Estimated by a model fitted to DFT

ML-estimated r2SCAN+rVV10 predicts that FePt(100) on TaB₂(10-11) has an ideal work of separation (W_sep) of 3.7 J m⁻².
ML-estimated r2SCAN+rVV10 predicts that Pt(111) on Li₂AgSb(110) (remark: this method failed a lab check: work of separation) has an ideal work of separation (W_sep) of 2.73 J m⁻².
ML-estimated r2SCAN+rVV10 gives BaAgSb(10-10) on CdTe(110) an ideal work of separation (W_sep) of 0.67 J m⁻².
ML-estimated r2SCAN+rVV10 gives ZnPdF₆(0001) on PtS₂(0001) an ideal work of separation (W_sep) of 0.32 J m⁻².
ML-estimated r2SCAN+rVV10 gives LaCd(111) on hexagonal MoS₂(0001) (remark: this method failed a lab check: work of separation) an ideal work of separation (W_sep) of 1.33 J m⁻².
ML-estimated r2SCAN+rVV10 gives CaHCl(001) on BaTe₃(001) an ideal work of separation (W_sep) of 0.22 J m⁻².
ML-estimated r2SCAN+rVV10 predicts that Co₂AlSi₂(0001) on RbO(011) (remark: this method failed a lab check: work of separation) has an ideal work of separation (W_sep) of 0.59 J m⁻².
ML-estimated r2SCAN+rVV10 predicts that LiCoO₂(10-14) on ThOS(001) has an ideal work of separation (W_sep) of 0.59 J m⁻².
ML-estimated r2SCAN+rVV10 predicts that Pa(101) on Ba₂HfS₄(001) (remark: this method failed a lab check: work of separation) has an ideal work of separation (W_sep) of 1.2 J m⁻².
ML-estimated r2SCAN+rVV10 gives Cu₃Ge(001) on PdHg(101) an ideal work of separation (W_sep) of 2.24 J m⁻².
ML-estimated r2SCAN+rVV10 gives Fm-3m HfB12(110) on Pm-3m LiTl(100) an ideal work of separation (W_sep) of 2.62 J m⁻².
ML-estimated r2SCAN+rVV10 predicts that Mg(10-10) on Cu(111) has an ideal work of separation (W_sep) of 2.3 J m⁻².